Surrogate-model predictions for real and hypothetical materials (not first-principles results):

1. triclinic Tl2PaPuCl8 (thallium protactinium plutonium chloride) (space group P-1): ML-r2SCAN+U predicted electronic band gap Eg with SOC included 0.6 eV
2. orthorhombic Hf3Si2Zn9 (space group Immm): ML-r2SCAN predicted electronic band gap Eg with SOC included 0.0 eV